Surrogate-model predictions

At the ML-predicted HSE06 level, a nearest-neighbor pair of a H interstitial and a Li atom occupying a Ga site in zinc-blende GaAs shows an energy lowering upon pairing, Li_Ga(-1) + H_i(+1) → Li_Ga–H_i(0) of 1.1 eV.
According to estimated HSE06, a complex of substitutional yttrium on the silicon sublattice and a vacant nitrogen site in β-Si3N4 has a stabilization energy of the pair in Y_Si(-1) + v_N(+3) → Y_Si–v_N(+2) of 4.15 eV.
At the surrogate HSE06 level, Ta on Hf's site next to interstitial Cr in ferroelectric orthorhombic HfO2 shows an equilibrium binding energy at the conduction band's bottom of -0.32 eV.
According to ML-estimated HSE06, a nearest-neighbor pair of substitutional Zn on the La sublattice and an As atom occupying an O site in hexagonal La2O3 has a binding energy (Fermi level at mid-gap) of 1.35 eV.
At the estimated HSE06 level, a complex of magnesium on the silicon site and a N_C substitution in 3C-SiC shows a binding energy of the complex formed via Mg_Si(-2) + N_C(+1) → Mg_Si–N_C(-1) of 2.03 eV.
According to ML-estimated HSE06, the C_i-F_i complex in monoclinic Ga2O3 has a reaction energy gain for C_i(+1) + F_i(-1) → C_i–F_i(0) of 0.88 eV.
According to surrogate HSE06, Ga substituting for Al next to interstitial Cr in corundum (Al2O3) has a pair binding energy for a Fermi level at the conduction band's bottom of 0.48 eV.
According to ML-estimated HSE06, one Mg atom in place of a host Si atom with a single Br atom replacing O as its nearest neighbour in alpha-quartz SiO2 (P3221) has a charge-conserving binding energy for Br_O(+1) + Mg_Si(-1) → Br_O–Mg_Si(0) of 2.98 eV.
According to ML-predicted HSE06, P at an O site beside Na in place of one Zr atom in HfZrO4 (Pc) (an ordered alloy) has a binding energy, neutral complex from neutral partners of 6.27 eV.
At the ML-predicted HSE06 level, a nearest-neighbor pair of a Co atom at an interstitial site and interstitial Cl in zinc-blende ZnTe shows a binding energy for Cl_i(+1) + Co_i(+1) → Cl_i–Co_i(+2) of 0 eV.
At the ML-predicted HSE06 level, the Ca_In-Li_In pair in bixbyite In2O3 (Ia-3) shows a binding energy (positive if they attract) (between neutral defects) of 1.32 eV.
According to estimated HSE06, a Na interstitial beside interstitial H in cubic BAs has a binding energy of the complex formed via H_i(-1) + Na_i(+1) → H_i–Na_i(0) of 1.11 eV.
According to ML-HSE06, a nearest-neighbor pair of a nickel interstitial and sodium at a cadmium site in zinc-blende CdTe has a binding energy (positive if they attract) (Na_Cd(-1) + Ni_i(+1) → Na_Cd–Ni_i(0)) of 0.53 eV.
At the ML-estimated HSE06 level, Ga on Ge's site next to interstitial Cu in germanium shows a Fermi-level-dependent binding energy at mid-gap of 0.41 eV.
At the surrogate HSE06 level, a complex of a Si_N substitution and a tantalum atom occupying a gallium site in wurtzite GaN (P63mc) shows a charge-conserving binding energy for Si_N(0) + Ta_Ga(+2) → Si_N–Ta_Ga(+2) of 0.48 eV.
At the estimated HSE06 level, N on Si's site next to interstitial Li in silicon shows a pair binding energy at total charge +1 of 0.31 eV.
At the ML-HSE06 level, substitutional O on the P site as a nearest neighbour of Ca at a site normally held by Ga in zinc-blende GaP shows a defect-pair binding energy for Ca_Ga(-1) + O_P(+1) → Ca_Ga–O_P(0) of 1.64 eV.
According to estimated HSE06 hybrid DFT, a vacancy of N next to interstitial vanadium (V, which isn't a vacancy) in wurtzite AlN (P63mc) has a binding energy (> 0 is attractive) for V_N• + vanadium_i••• -> (V_N-vanadium_i)•••• of -0.97 eV.
According to surrogate HSE06, a complex of a single As atom replacing Zn and Sr substituting for Zn at nearest-neighbour separation in zinc-blende ZnSe has a binding energy associated with As_Zn(-1) + Sr_Zn(0) → As_Zn–Sr_Zn(-1) of 0.27 eV.
According to ML-estimated HSE06, Hf on Zn's site next to interstitial Li in wurtzite ZnO (P63mc) has a binding energy (positive if they attract) (Hf_Zn(+2) + Li_i(+1) → Hf_Zn–Li_i(+3)) of -0.93 eV.
At the surrogate HSE06 level, Ag on Si's site next to Se on Si's site in zinc-blende SiGe (an ordered alloy) shows a binding energy associated with Ag_Si(-1) + Se_Si(0) → Ag_Si–Se_Si(-1) of 0.89 eV.
According to estimated HSE06, interstitial Cl next to interstitial F in cuprite (Cu2O) has a binding energy (positive if they attract) (Cl_i(+1) + F_i(-1) → Cl_i–F_i(0)) of 1.44 eV.
At the ML-HSE06 level, the Si_Mo substitutional defect and a single N atom replacing S on neighbouring sites in molybdenite (MoS2) (P63/mmc) shows a pair binding energy (N_S(-1) + Si_Mo(-1) → N_S–Si_Mo(-2)) of -0.27 eV.
At the ML-predicted HSE06 level, the first-neighbour pair formed by Zn at a site normally held by Zr and one Be atom in an interstitial position in zircon, ZrSiO4 shows a binding energy with pair and constituents neutral of 10.33 eV.
According to ML-estimated HSE06, the As_O-Te_O pair in bixbyite Sc2O3 has an energy gain upon As_O(-1) + Te_O(0) → As_O–Te_O(-1) of 0.62 eV.
According to ML-estimated HSE06, the As_Y-O_i complex in cubic Y2O3 has a binding energy for all-neutral constituents of 2.87 eV.
At the ML-predicted HSE06 level, Mg substituting for Sn in the first coordination shell of the In-on-Sn substitution in romarchite (SnO) shows a binding energy (positive if they attract) (In_Sn(-1) + Mg_Sn(0) → In_Sn–Mg_Sn(-1)) of 0.08 eV.
At the ML-predicted HSE06 level, F on O's site next to Lu on Mg's site in MgO (Fm-3m) shows a neutral binding energy of 0.77 eV.
At the surrogate HSE06 level, a nearest-neighbor pair of phosphorus replacing a zirconium atom and substitutional lutetium on the zirconium sublattice in monoclinic ZrO2 shows an energy lowering upon pairing, Lu_Zr(-1) + P_Zr(+1) → Lu_Zr–P_Zr(0) of 0.5 eV.
According to surrogate HSE06, Bi occupying one C site and Be on the C sublattice on neighbouring sites in C (Fd-3m) has a fixed-charge binding energy (q = +1) of 5.45 eV.